Calculated results with some random noise added

{"formula": "diamond cubic Si", "sg": "Fd-3m", "case": "Sn_Si-C_i complex", "xc": "approximate HSE06", "binding energy associated with Sn_Si(0) + C_i(0) → Sn_Si–C_i(0) [eV]": 0.31}
{"formula": "α-Al2O3", "case": "complex of a C_O substitution and Cl at an O site", "xc": "approximate HSE06", "remark": "C_O–Cl_O(+4) may not be converged; the host may rearrange around C_O–Cl_O(+4)", "binding energy (positive if they attract) (C_O(+3) + Cl_O(+1) → C_O–Cl_O(+4)) [eV]": -0.63}
{"formula": "wurtzite ZnO", "case": "substitutional In on the Zn site and the Cu_Zn substitutional defect side by side", "xc": "approximate HSE06", "energy released by the reaction Cu_Zn(0) + In_Zn(+1) → Cu_Zn–In_Zn(+1) [eV]": 0.15}
{"formula": "monoclinic ZrO2", "sg": "P21/c", "case": "Al on Zr's site next to Al on Zr's site", "xc": "approximate HSE06", "binding energy when E_F lies at mid-gap [eV]": 0.22}
{"formula": "wurtzite GaN", "case": "B on Ga's site next to In on Ga's site", "xc": "approximate HSE06", "binding energy (positive if they attract) (Fermi level at the valence band's top) [eV]": -0.07}
{"formula": "α-quartz SiO2", "sg": "P3221", "case": "nearest-neighbour pair of N substituting for O and B at a site normally held by Si", "xc": "approximate HSE06", "binding energy (Fermi level at the conduction band's bottom) [eV]": -1.98}
{"formula": "zinc-blende SiGe", "case": "single F interstitial as a nearest neighbour of an interstitial F atom, an ordered alloy", "xc": "approximate HSE06", "remark": "F_i–F_i(0) can rearrange into a lower defect; F_i can rearrange into a lower defect", "charge-neutral pair binding energy [eV]": 1.63}
{"formula": "HfSiO4", "sg": "I41/amd", "case": "complex of substitutional fluorine on the oxygen sublattice and phosphorus at a silicon site", "xc": "approximate HSE06", "remark": "some electrons of F_O–P_Si(-6) may be the host's own; F_O–P_Si(-6) may not be converged; the host may rearrange around F_O–P_Si(-6); the host may rearrange around F_O(-1); some electrons of P_Si(-5) may be the host's own; P_Si(-5) may not be converged", "binding energy of the complex formed via F_O(-1) + P_Si(-5) → F_O–P_Si(-6) [eV]": 1.2}
{"formula": "β-Si3N4", "sg": "P63/m", "case": "carbon in place of one silicon atom beside boron replacing a silicon atom", "xc": "approximate HSE06", "pair binding energy at total charge -1 [eV]": -0.17}
{"formula": "diamond", "case": "S atom occupying a C site beside S on the C site", "xc": "approximate HSE06", "binding energy (positive if they attract) (S_C(+1) + S_C(+1) → S_C–S_C(+2)) [eV]": 0.39}
{"formula": "bulk hexagonal BN", "case": "Be_B-V_N pair", "xc": "approximate HSE06", "binding energy (attraction positive) for Be_B(-1) + v_N(-1) → Be_B–v_N(-2) [eV]": 0.52}
{"formula": "hexagonal La2O3", "case": "substitutional fluorine on the oxygen sublattice next to yttrium at a lanthanum site", "xc": "approximate HSE06", "binding energy (positive if they attract) (F_O(-1) + Y_La(0) → F_O–Y_La(-1)) [eV]": 0.43}
{"formula": "4H-SiC", "case": "nearest-neighbour configuration of a single H interstitial and P on the Si sublattice", "xc": "approximate HSE06", "binding energy in the neutral charge state [eV]": 2.95}
{"formula": "crystalline InGaZnO4, with Ga and Zn ordered in rows", "case": "complex of lithium replacing a zinc atom and a hydrogen interstitial", "xc": "approximate HSE06", "fixed-charge binding energy (q = +1) [eV]": 0.25}
{"formula": "β-Ga2O3", "sg": "C2/m", "case": "N on O's site next to Sn on Ga's site", "xc": "approximate HSE06", "binding energy (positive if they attract) (N_O(-1) + Sn_Ga(+1) → N_O–Sn_Ga(0)) [eV]": 0.47}
{"formula": "orthorhombic Si2N2O", "case": "B replacing a Si atom paired with N on the O site", "xc": "approximate HSE06", "pair binding energy (B_Si(-1) + N_O(0) → B_Si–N_O(-1)) [eV]": 0.6}
{"formula": "wurtzite AlN", "case": "Ca on the Al sublattice and Zr occupying one Al site side by side", "xc": "approximate HSE06", "energy lowering upon pairing, Ca_Al(-1) + Zr_Al(0) → Ca_Al–Zr_Al(-1) [eV]": 0.04}
{"formula": "diamond-cubic Ge", "sg": "Fd-3m", "case": "substitutional nitrogen on the germanium sublattice beside substitutional carbon on the germanium sublattice", "xc": "approximate HSE06", "binding energy at E_F = mid-gap [eV]": 0.48}
{"formula": "anatase (TiO2)", "case": "N on O's site next to Y on Ti's site", "xc": "approximate HSE06", "binding energy (positive if they attract) (Fermi level at the conduction band's bottom) [eV]": -0.62}
{"formula": "periclase (MgO)", "case": "Ga on Mg's site next to Ga on Mg's site", "xc": "approximate HSE06", "stabilization energy of the pair in Ga_Mg(-1) + Ga_Mg(+1) → Ga_Mg–Ga_Mg(0) [eV]": 0.15}
{"formula": "monoclinic HfO2", "case": "nearest-neighbour pair of one Lu atom in place of a host Hf atom and the W-on-Hf substitution", "xc": "approximate HSE06", "binding energy for Lu_Hf(-1) + W_Hf(0) → Lu_Hf–W_Hf(-1) [eV]": 0.01}
{"formula": "zinc-blende InP", "case": "complex of beryllium substituting for indium and sulfur substituting for phosphorus", "xc": "approximate HSE06", "neutral-state association energy [eV]": 1.31}
{"formula": "bixbyite Y2O3", "case": "Si_Y-V_Y pair", "xc": "approximate HSE06", "remark": "Si_Y–v_Y(+2) can rearrange into a lower defect; the host may rearrange around Si_Y–v_Y(+2); a lower state of Si_Y–v_Y(+2) may be missing; the host may rearrange around v_Y(+1)", "pair binding energy (Si_Y(+1) + v_Y(+1) → Si_Y–v_Y(+2)) [eV]": 1.57}